{"formula": "PdBi20TiBr20O18", "sg": "Cm", "xc": "ML-r2SCAN+rVV10 shifted to the HSE06 gap", "double refraction at long wavelengths": 0.089}
{"formula": "TaCsFr2Se4", "sg": "I-42m", "xc": "ML-r2SCAN+rVV10 shifted to the HSE06 gap", "double refraction at long wavelengths": 0.0095}
{"formula": "Y4Ag6GeS12", "sg": "Pnma", "xc": "ML-r2SCAN shifted to the HSE06 gap", "double refraction at long wavelengths": 0.103}
{"formula": "C10H15Cl2N3Mn", "sg": "P4/nmm", "xc": "ML-r2SCAN+rVV10 shifted to the HSE06 gap", "double refraction at long wavelengths": 0.119}
{"formula": "Ba4HF24Ta3", "sg": "P-1", "xc": "ML-r2SCAN shifted to the HSE06 gap", "double refraction at long wavelengths": 0.0197}
{"formula": "Fe2SnF8", "sg": "P-3m1", "xc": "ML-r2SCAN shifted to the HSE06 gap", "double refraction at long wavelengths": 0.052}
{"formula": "Sn11SrBa4O16", "sg": "Pm", "xc": "ML-r2SCAN shifted to the HSE06 gap", "double refraction at long wavelengths": 0.108}
{"formula": "Sc3Y2GdP6O24", "sg": "P-3m1", "xc": "ML-r2SCAN shifted to the HSE06 gap + spin-orbit coupling", "double refraction at long wavelengths": 0.0242}
{"formula": "MgCaRb2Sb2", "sg": "P-4m2", "xc": "ML-r2SCAN+rVV10 shifted to the HSE06 gap", "double refraction at long wavelengths": 0.039}
{"formula": "Ta2RaK2O7", "sg": "I4/mmm", "xc": "ML-r2SCAN shifted to the HSE06 gap", "double refraction at long wavelengths": 0.041}
{"formula": "Co2TlKCl8", "sg": "P-1", "xc": "ML-r2SCAN+U+rVV10 shifted to the HSE06 gap", "double refraction at long wavelengths": 0.148}
{"formula": "LiAt (lithium astatide)", "sg": "P6_3/mmc", "xc": "ML-r2SCAN shifted to the HSE06 gap", "double refraction at long wavelengths": 0.0033}
{"formula": "EuGeB2O6", "sg": "R-3", "xc": "ML-r2SCAN shifted to the HSE06 gap", "double refraction at long wavelengths": 0.061}
{"formula": "NH4CuF3 (ammonium copper trifluoride)", "sg": "Fdd2", "xc": "ML-r2SCAN+U shifted to the HSE06 gap", "double refraction at long wavelengths": 0.030}
{"formula": "La2FeCl8", "sg": "P1", "xc": "ML-r2SCAN+U+rVV10 shifted to the HSE06 gap", "double refraction at long wavelengths": 0.049}
{"formula": "LaSbO3", "sg": "P2_1/m", "xc": "ML-r2SCAN shifted to the HSE06 gap", "double refraction at long wavelengths": 0.126}